# Surrogate-model predictions for real and hypothetical materials (not simulated directly)

Calculations on trigonal Ba2SbAs3Pt3S [P-31m] with ML-DFT-r2SCAN yield a cohesive energy per atom with spin-orbit coupling (SOC) of 4.3 eV/atom. With ML-r²SCAN+rVV10, we obtain for tetragonal In3Ni6Bi2Sb13 [P42nm] a cohesive energy per atom with spin-orbit coupling (SOC) of 3.3 eV/atom. Calculations on orthorhombic La2RuIr4Ga3 [Immm] with ML-DFT-r2SCAN yield a cohesive energy per atom with spin-orbit coupling (SOC) of 5.5 eV/atom. With ML-r²SCAN+rVV10, we obtain for C13H15IO4 [P1] a cohesive energy per atom with spin-orbit coupling (SOC) of 4.7 eV/atom.